# A fitted model's guesses for known or invented materials (not simulated directly)

Ba2SrSn2O7 (space group I4/mmm) by ML-DFT-r2SCAN → modulus of rigidity 70 GPa
glassy Ti–Ni–Zr (75 at.% Ti, 13 at.% Ni and 12 at.% Zr) by ML-DFT-r2SCAN (remark: a learned potential made the glass) → mass density (ρ) 5.3 g/cm3
AlTi/a-HfSiO4 interface, with 4.5 O/nm² at the interface by ML-DFT-r2SCAN (remark: a learned potential made the glass; this method failed a lab check) → gate electrode EWF 4.1 eV
InMgSiOx glass (In:Mg:Si = 39:33:28) by ML-r²SCAN+rVV10 (remark: a learned potential made the glass) → modulus of elasticity 103 GPa
amorphous Al39Nb39Si22 oxide by ML-DFT-r2SCAN (remark: a learned potential made the glass) → zero-frequency dielectric constant 10
Ag16In15OsLi24Se8 (space group P1) by ML-r²SCAN+rVV10 → predicted bandgap energy 0.0 eV
CsGaCrF6 (cesium gallium chromium fluoride) (space group Imma), (121) face by ML-r²SCAN+U → surface energy 0.4 J m⁻²
CoCu2Re9MoW2 (space group Amm2) by ML-DFT-HSE06 → predicted bandgap energy 0.0 eV
Al(111) on ZnTiO3(0001) by ML-r²SCAN+rVV10 (remark: this method failed a lab check) → ideal work of separation 1.2 J m⁻²
Ra2ScIn2AlO8 (space group P2_1/m) by ML-DFT-HSE06 → predicted bandgap energy 3.8 eV
MgGa2Te4 (magnesium gallium telluride) (space group I-4), vacant Te site by ML-r²SCAN+rVV10 with HSE06 band edges (remark: further charges may be stable) → acceptor level (0/-1) above Ev 1.5 eV
CaY2O4 (calcium yttrium oxide) (space group Fd-3m), interstitial Zn, in the growth regime where the defect forms most readily by ML-r²SCAN with HSE06 band edges (remark: further charges may be stable) → midgap formation energy 1.0 eV
α-Al(100)/tetragonal VNi3(101) interface by ML-r²SCAN+rVV10 (remark: this method failed a lab check) → ideal work of separation 4.9 J m⁻²
BeScF5 (beryllium scandium fluoride) (space group Immm) by ML-DFT-r2SCAN → K0 84 GPa
cubic KY3F10, Zr substitutional on Y by ML-r²SCAN with HSE06 band edges (remark: further charges may be stable) → donor level (+1/0) above Ev 7.3 eV
TiNi3/Si(111) stack by ML-DFT-r2SCAN → interfacial energy per unit area (γ_int) 0.3 J m⁻²
amorphous SiO2/HfO2 with an oxide layer of 75% Ho and 25% Al by ML-DFT-r2SCAN (remark: a learned potential made the glass; this method failed a lab check; the HfO2 is largely crystalline) → Vth change -0.26 V
Zr2FeCo2Sb3 (zirconium iron cobalt antimonide) (space group P3m1) by ML-DFT-r2SCAN → modulus of rigidity 57 GPa
Mg3CdP2F14 (space group P2) by ML-DFT-r2SCAN → ΔEf -3.1 eV/atom
Pd2Si on InGaAs2(001) by ML-DFT-r2SCAN → interfacial energy per unit area (γ_int) 0.9 J m⁻²
Tb-Os compound Tb2Os7 (space group R-3m), (0001) face by ML-RPBE → DFT-RPBE CH3 adsorption energy 0.4 eV
Al (space group Fm-3m), dilute S solute by ML-DFT-r2SCAN → solution energy relative to the elemental solute 0.8 eV
NaPr(SeO4)2 (space group P-1), N substitutional on O by ML-DFT-HSE06 (remark: further charges may be stable; 4f levels left out) → donor level (+1/0) above Ev 3.0 eV
Ta-Al-O-N glass (cation ratio Ta:Al = 78:22, N/(N+O) = 0.07) by an ML model of a learned potential → mass density (ρ) 6.1 g/cm3
SrCrO4 (strontium chromium oxide) (space group P4/nbm) by ML-DFT-r2SCAN → εs 8
La-Mg-Rh compound LaMg4Rh2 (space group Cmmm) by ML-DFT-r2SCAN → predicted bandgap energy 0.0 eV
MgIn2Co4Cu16Pt11 (space group C2/m) by ML-DFT-r2SCAN → ΔEf -0.2 eV/atom
amorphous SiO2/HfO2 with an oxide layer of Nb by ML-DFT-r2SCAN (remark: a learned potential made the glass; this method failed a lab check; the HfO2 is largely crystalline) → Vth change -0.24 V
Sc-Ga-Bi compound Sc8Ga2Bi (space group C2/m) by ML-DFT-r2SCAN → K0 65 GPa
CuHg2InSe4 (space group Pmn21), Hg vacancy, in the growth that favours it most by ML-r²SCAN with HSE06 band edges (remark: further charges may be stable) → midgap formation energy 1.3 eV
BaWO4 (space group I41/a), Na on Ba's site by ML-DD-RSH-CAM (remark: further charges may be stable) → acceptor level (0/-1) above Ev 2.2 eV
amorphous SiO2/HfO2 gate stack with 75% Ti–25% In oxide dipole layer by ML-DFT-r2SCAN (remark: a learned potential made the glass; this method failed a lab check; the HfO2 is largely crystalline) → Vth change -0.09 V